Estimates for ideal, clean interfaces

At the ML-predicted r2SCAN+rVV10 level, monoclinic TaTe$_2$(20-1) with a hexagonal LaCu$_2$(10-10) overlayer shows a separation work of 1.58 J/m².
According to ML-predicted r2SCAN+rVV10, monoclinic TaON(111) with a monoclinic Ni$_3$Sn$_4$(001) overlayer (remark: this method failed a lab check: work of separation) has a separation work of 1.15 J/m².
According to ML-predicted r2SCAN+rVV10, P6/mmm AlB2(0001) on Pnnm CuSe2(001) has a separation work of 2.01 J/m².
According to ML-predicted r2SCAN+rVV10, Fd-3m LuRh2(100) on R-3m KErS2(10-14) (remark: this method failed a lab check: work of separation) has a separation work of 1.32 J/m².
At the ML-predicted r2SCAN+rVV10 level, cubic TaN(100) with a L12 Ni$_3$Si(100) overlayer shows a separation work of 3.62 J/m².
At the ML-predicted r2SCAN+rVV10 level, β-PbF$_2$(111) with a TiSi$_2$(001) [Fddd] overlayer (remark: this method failed a lab check: work of separation) shows a separation work of 1.2 J/m².
According to ML-predicted r2SCAN+rVV10, trigonal Ti$_6$O(0001) with a CsCl-type NdZn(110) overlayer has a separation work of 2.97 J/m².
At the ML-predicted r2SCAN+rVV10 level, Fm-3m TbAs(100) on F-43m ZnSe(110) (remark: this method failed a lab check: work of separation) shows a separation work of 0.56 J/m².
At the ML-predicted r2SCAN+rVV10 level, tetragonal SrWO$_4$(001) with a tetragonal BaWO$_4$(112) overlayer shows a separation work of 0.87 J/m².
According to ML-predicted r2SCAN+rVV10, cubic PbTiO$_3$(100) with an orthorhombic V$_3$B$_4$(001) overlayer (remark: this method failed a lab check: work of separation) has a separation work of 3.06 J/m².
According to ML-predicted r2SCAN+rVV10, Ba(110) on top of KCl(001) (rock salt structure) (remark: this method failed a lab check: a work of adhesion's change between two substrates) has an ideal work of separation (W$_{sep}$) of 0.22 J/m².
According to ML-predicted r2SCAN+rVV10, cubic LaSn$_3$(100) with a tetragonal Mo$_5$Si$_3$(100) overlayer has a separation work of 3.02 J/m².
At the ML-predicted r2SCAN+rVV10 level, Fm-3m Ir(110) on Pnma LaInO3(110) (remark: this method failed a lab check: work of separation) shows a separation work of 2 J/m².
At the ML-predicted r2SCAN+rVV10 level, tetragonal SnF$_4$(001) with an orthorhombic RuB$_2$(110) overlayer (remark: this method failed a lab check: work of separation) shows a separation work of 0.81 J/m².
According to ML-predicted r2SCAN+rVV10, hexagonal Co(0001) with an α-Ta(110) overlayer has a separation work of 4.91 J/m².
At the ML-predicted r2SCAN+rVV10 level, monoclinic Ni$_3$Sn$_4$(20-1) with a face-centered cubic Ni(111) overlayer shows a separation work of 3.11 J/m².
According to ML-predicted r2SCAN+rVV10, rhombohedral InF$_3$(01-12) with a hexagonal WSe$_2$(0001) overlayer has a separation work of 0.29 J/m².
According to ML-predicted r2SCAN+rVV10, tetragonal K$_2$HgO$_2$(001) with a cubic ZnSe(110) overlayer has a separation work of 0.24 J/m².
At the ML-predicted r2SCAN+rVV10 level, orthorhombic YSi(010) with a rhombohedral PdCoO$_2$(0001) overlayer shows a separation work of 4.59 J/m².
At the ML-predicted r2SCAN+rVV10 level, P63/mmc La(0001) on P4/mmm NbRu(101) shows a separation work of 3.02 J/m².
At the ML-predicted r2SCAN+rVV10 level, P63/mmc Hf2S(0001) on I-42d AgAlSe2(101) (remark: this method failed a lab check: work of separation) shows a separation work of 2.55 J/m².
According to ML-predicted r2SCAN+rVV10, cuprite Cu$_2$O(110) with a B2 HoMg(110) overlayer (remark: this method failed a lab check: work of separation) has a separation work of 3.28 J/m².
According to ML-predicted r2SCAN+rVV10, tetragonal ZnGeP$_2$(100) with a cubic La(100) overlayer (remark: this method failed a lab check: work of separation) has a separation work of 3.26 J/m².
At the ML-predicted r2SCAN+rVV10 level, hexagonal WSe$_2$(0001) with an α-Ga(111) overlayer (remark: this method failed a lab check: work of separation) shows a separation work of 0.47 J/m².